Output of a DFT surrogate for known or invented materials (not calculations)

an ML model of the study of adsorption in HSE06+D4 (starting from r2SCAN's structures) gives the tetragonal hafnium molybdenum nitride HfMoN (001) surface [P4/nmm] an adsorption energy of NH3 by HSE06+D4 of -0.88 eV.
ML-RPBE gives the (10-11) surface of SrNiZn [P-62m] an adsorption energy of N2 by RPBE of -0.30 eV.
an ML model of the study of adsorption in HSE06 (starting from r2SCAN's structures) predicts that the hexagonal intermetallic TaZr₃ (0001) surface [P6₃/mmc] has an adsorption energy of OH by HSE06 of -2.44 eV.
an ML model of the study of adsorption in HSE06 (starting from r2SCAN's structures) gives the tetragonal ordered HfCoSb₀.₅As₀.₅ (100) surface [I-42d] an adsorption energy of H by HSE06 of -1.09 eV.
ML-RPBE gives the triclinic lithium molybdenum sulfide LiMoS₂ (1-12) surface [P-1] an adsorption energy of OH by RPBE of 0.13 eV.
ML-r2SCAN predicts that the tetragonal LaYAsO (102) surface [P4/nmm] has an adsorption energy of CO by r2SCAN of -1.72 eV.
ML-r2SCAN predicts that the (01-15) surface of Cr2GaC [R3m] has an adsorption energy of CH3 by r2SCAN of 0.33 eV.
an ML model of the study of adsorption in HSE06 (starting from r2SCAN's structures) gives the triclinic uranium cobalt nickel phosphide UCoNiP (011) surface [P1] an adsorption energy of O by HSE06 of -1.96 eV.
ML-r2SCAN predicts that the rhombohedral SrMn(BO₃)₂ (10-14) surface [R-3] has an adsorption energy of H2O by r2SCAN of -1.10 eV.
ML-RPBE predicts that the monoclinic intermetallic Zr₄Pt₉Al₂₄ (010) surface [C2/m] has an adsorption energy of H by RPBE of -0.41 eV.
an ML model of the study of adsorption in HSE06+D4 (starting from r2SCAN's structures) predicts that the orthorhombic intermetallic Hf₅Zr₁₀In₆ (201) surface [Cmce] has an adsorption energy of N by HSE06+D4 of -3.44 eV.
ML-BEEF-vdW, on RPBE's structures gives the cubic intermetallic Ag₇Au (111) surface [Fm-3m] an adsorption energy of O by BEEF-vdW of 1.79 eV.